We used a machine-learned model to estimate what the named method would give for every value below; these are not calculations or measurements. Some random noise has been added.

The entry for the sodium–niobium complex (Na_Ge–Nb_i) in diamond-cubic Ge (Fd-3m, No. 227) records the ML-HSE binding energy of the complex for neutral pair from neutral constituents (isolated defects minus complex) as about 3.0 eV.
The ML-HSE data give the interstitial trapping energy for the defect in diamond-cubic Ge (Fd-3m) made by adding an extra Cr atom between lattice sites to a vacancy with four Si on neighbouring lattice sites (remark: all defects neutral) as about 3.8 eV.
The ML-HSE cumulative binding energy for the NZn2V cluster in germanium (remark: all defects neutral) is 3.64 eV.
Density functional theory with ML-HSE puts the complex binding energy for neutral defects (positive = bound) for the Cr-P pair (Cr_i–P_Ge) in zinc-blende GeSi (ordered alloy) at 0.5 eV.
According to ML-HSE, the binding energy of the complex (positive means attraction) for neutral defects for a complex of substitutional barium and silver in an interstitial position (Ba_Ge–Agᵢ) in diamond-cubic germanium (Fd3̄m) equals about 2.2 eV.
